Machine-learning estimates, not calculations

NaInS2 (10-14) (R-3m) with an Au (110) (Fm-3m) overlayer by estimated r²SCAN+rVV10 (remark: this method failed a lab check: work of separation) -> work of separation W_sep 0.97 J/m^2
Mg (0001)/Ta-terminated TaN (0001) (tungsten carbide structure) interface by estimated r²SCAN+rVV10 (remark: this method has passed no lab check, and failed one on pairs that react) -> work of separation W_sep 2.94 J/m^2
V2Se9 (110) (C2/c) with a ScAs (100) (Fm-3m) overlayer by estimated r²SCAN+rVV10 (remark: this method failed a lab check: work of separation) -> work of separation W_sep 0.45 J/m^2
Cmcm YGe3(001) on P63/mmc NiSb(10-10) by estimated r²SCAN+rVV10 -> work of separation W_sep 1.23 J/m^2